Surrogate-model predictions

{"formula": "Im-3m Na(110) on P-3m1 Ba5Ta4O15(0001)", "xc": "surrogate r²SCAN+rVV10", "remark": "this method failed a lab check: work of separation", "work of separation [J m-2]": 0.77}
{"formula": "I4/mmm MoSi2(001)/I41/amd ZrSiO4(110) interface", "xc": "surrogate r²SCAN+rVV10", "remark": "this method failed a lab check: work of separation", "work of separation [J m-2]": 1.1}
{"formula": "I-4 Ni3P(100)/Cmcm NiB(010) interface", "xc": "surrogate r²SCAN+rVV10", "work of separation [J m-2]": 3.2}
{"formula": "P21 Te2O5(10-1)/R-3c FeBO3(0001) interface", "xc": "surrogate r²SCAN+rVV10", "work of separation [J m-2]": 1.16}
{"formula": "Fd-3m Ti2C(100)/R32 Ni3Se2(01-12) interface", "xc": "surrogate r²SCAN+rVV10", "work of separation [J m-2]": 2.48}
{"formula": "P6/mmm CoSn(20-21)/I4/mmm In(001) interface", "xc": "surrogate r²SCAN+rVV10", "work of separation [J m-2]": 1.76}
{"formula": "P42/mnm Ti2N(210)/Pm-3m TbMg(100) interface", "xc": "surrogate r²SCAN+rVV10", "work of separation [J m-2]": 2.81}
{"formula": "P4/mcc NbTe4(110)/Fm-3m ZrN(100) interface", "xc": "surrogate r²SCAN+rVV10", "work of separation [J m-2]": 1.05}
{"formula": "Au(111) coating on YF3(001)", "xc": "surrogate r²SCAN+rVV10", "remark": "this method failed a lab check: a work of adhesion's change between two substrates", "work of separation [J m-2]": 0.51}
{"formula": "Fm-3m Cs2TeBr6(111)/C2/c ZrMo2O8(20-1) interface", "xc": "surrogate r²SCAN+rVV10", "work of separation [J m-2]": 0.25}
{"formula": "Cmc21 Ag2GeS3(100) on R-3m BaGeF6(11-20)", "xc": "surrogate r²SCAN+rVV10", "work of separation [J m-2]": 0.21}
{"formula": "Pm-3m SrHg(100)/P-3m1 Sm2O2Se(01-11) interface", "xc": "surrogate r²SCAN+rVV10", "remark": "this method failed a lab check: work of separation", "work of separation [J m-2]": 1.49}